# Values estimated by a neural network for possibly hypothetical materials

Calculations on F30 Fe2 Mg2 V3 Zn3 (I4mm) with ML-r2SCAN+U yield a magnetisation of 0.041 T.
With ML-DFT-r2SCAN, we obtain for cobalt tin copper fluoride (Co2SnCu3F12) (R-3m) a magnetisation of 0.177 T.
Calculations on gallium aluminum vanadium oxide (Ga2AlVO6) (C2/c) with ML-r2SCAN+U+rVV10 yield a magnetisation of 0.003 T.
Calculations on Ni2Mo2NbO5 (P2/m) with ML-DFT-r2SCAN yield a magnetisation of 0.004 T.
With ML-r2SCAN+rVV10, we obtain for rubidium copper sulfide (RbCu5S4) (P-1) a magnetisation of 0.015 T.
With ML-DFT-r2SCAN, we obtain for Cu3 O12 Sn2 Sr2 Zn1 (Pm) a magnetisation of 0.021 T.
With ML-r2SCAN+U, we obtain for sodium vanadium gallium fluoride (NaVGa3F13) (Cmce) a magnetisation of 0.105 T.
With ML-DFT-r2SCAN, we obtain for the Zn-Co-Ni-Pt compound Zn6Co6Ni5Pt4 (Pmm2) a magnetisation of 0.614 T.